Crystal & Symmetry & Functional & Wavelength of the reflectance dip [nm] \\
\hline
Ta$_{2}$Nb$_{2}$In & C2/m & ML-DFT-r2SCAN & 443 \\